Estimates from a network trained on simulations (not simulated directly).

Task: estimate the ML-r2SCAN result for Ca4AlGa3SiGe3H4 (space group P-1).
Answer: G-modulus 37.3 GPa

Q: What does ML-r2SCAN give for V₄Au₅Pt intermetallic (space group P4/mmm, #123)?
A: The ħω_p is 3.50 eV.

Q: What does ML-r2SCAN give for K₁₄Al₄O₁₃ (potassium aluminum oxide) (space group P2₁/c, #14)?
A: The mh* is 26.1 m0.

Q: What does ML-r2SCAN give for CaMnRh₄Au₁₁ intermetallic (space group I4/mmm, #139)?
A: The predicted bandgap energy is 0.00 eV.

Q: What does ML-r2SCAN give for the Li₂Sr₂S₃O₁₂ (1 0 0) surface (space group P2₁3, #198)?
A: The ionization potential is 6.88 eV.

Task: estimate the ML-r2SCAN result for Ca₃La₃In₆Ga₄ intermetallic (space group P2/m, #10).
Answer: ħω_p 2.91 eV

Task: estimate the ML-r2SCAN, quasi-harmonic to first order result for Lu₉Zn₂In intermetallic (space group Pmma, #51).
Answer: average linear CTE at 300 K (r2SCAN) 11.5 10⁻⁶/K

Task: estimate the ML-r2SCAN+D3 result for amorphous Si13Se14S73 (remark: a learned potential made the glass).
Answer: formation energy E_f -0.18 eV per atom